Estimated by a model fitted to DFT

- Ti₅Se₄(110) [I4/m] grown on TaAs₂(201̄) [C2/m]: estimated r2SCAN+rVV10 interfacial work of separation 1.68 J/m2